Properties predicted by machine learning for possibly hypothetical materials:

With ML-HSE06, we obtain for a (210)-oriented surface of Sr₂BN₂I (No. 11) (from the bulk band edges) an IP of 4.95 eV.
Calculations on a (11-20)-oriented surface of BiTiNbO₆ (No. 163) (from the bulk band edges) with ML-r2SCAN yield an IP of 6.23 eV.
With ML-r2SCAN+rVV10, we obtain for a (001)-oriented surface of CuAu₂TaTe₄ (No. 111) (from the bulk band edges) an IP of 4.42 eV.
With ML-HSE06, we obtain for a (01-11)-oriented surface of germanium dioxide (GeO₂) (No. 154) (from the bulk band edges) an IP of 10.22 eV.
Calculations on a (010)-oriented surface of rubidium selenate (Rb₂SeO₄) (No. 70) (from the bulk band edges) with ML-HSE06 yield an IP of 7.92 eV.
With ML-HSE06, we obtain for a (0001)-oriented surface of ordered MgZrSi₀.₇₅Ge₀.₂₅O₅ (No. 156) (from the bulk band edges) an IP of 8.42 eV.
With ML-r2SCAN, we obtain for a (100)-oriented surface of PbGa₂O₄ (No. 33) (from the bulk band edges) an IP of 6.79 eV.
Calculations on a (10-14)-oriented surface of AgCo(SO₄)₂ (No. 148) (from the bulk band edges) with ML-r2SCAN+U yield an IP of 8.00 eV.
Calculations on a (0001)-oriented surface of NaTlZrF₆ (No. 163) (from the bulk band edges) with ML-HSE06 yield an IP of 7.57 eV.
With ML-HSE06, we obtain for the (101) surface of NaWF6 (C2/m) (from the bulk band edges) an IP of 6.74 eV.
With ML-r2SCAN, we obtain for the (0001) surface of GdIrH6 (R-3m) (from the bulk band edges) an IP of 5.78 eV.
Calculations on a (010)-oriented surface of K₂La₂ZrO₆ (No. 63) (from the bulk band edges) with ML-r2SCAN yield an IP of 3.63 eV.
With ML-HSE06, we obtain for a (010)-oriented surface of FeSb(VO₄)₂ (No. 11) (from the bulk band edges) an IP of 7.61 eV.
With ML-HSE06, we obtain for a (10-1)-oriented surface of BiSnSbO₆ (No. 13) (from the bulk band edges) an IP of 7.27 eV.
With ML-HSE06, we obtain for a (100)-oriented surface of Na₂AuBi (No. 63) (from the bulk band edges) an IP of 2.73 eV.
Calculations on a (010)-oriented surface of MnCr₂O₈ (No. 2) (from the bulk band edges) with ML-r2SCAN yield an IP of 8.94 eV.
Calculations on a (10-14)-oriented surface of ordered Sr₀.₅Ca₀.₅Te (No. 166) (from the bulk band edges) with ML-HSE06 yield an IP of 4.88 eV.
With ML-r2SCAN, we obtain for a (01-15)-oriented surface of silver indium oxide (AgInO₂) (No. 166) (from the bulk band edges) an IP of 5.20 eV.
Calculations on a (01-1)-oriented surface of SrCr₂(P₂O₇)₂ (No. 2) (from the bulk band edges) with ML-HSE06 yield an IP of 8.25 eV.
Calculations on the (010) surface of Bi4Ga2O11 (P-1) (from the bulk band edges) with ML-r2SCAN yield an IP of 5.72 eV.
With ML-HSE06, we obtain for a (0001)-oriented surface of Ni₂In₂O₅ (No. 164) (from the bulk band edges) an IP of 7.20 eV.
Calculations on a (021)-oriented surface of Sr₂Ru₃O₁₀ (No. 1) (from the bulk band edges) with ML-HSE06 yield an IP of 6.74 eV.
With ML-r2SCAN, we obtain for a (10-10)-oriented surface of phosphorus pentasulfide (P₄S₁₀) (No. 146) (from the bulk band edges) an IP of 6.52 eV.
Calculations on a (01-12)-oriented surface of MgSeO₃·6H₂O (No. 146) (from the bulk band edges) with ML-HSE06 yield an IP of 7.34 eV.